ML-r2SCAN+rVV10 gives the (010) surface of InAl2Sb3 (space group Cc) an ionization potential of 5.02 eV.
ML-r2SCAN+rVV10 gives the (101) surface plane of SrCu2SnSe4 (space group #40) an ionization potential of 4.86 eV.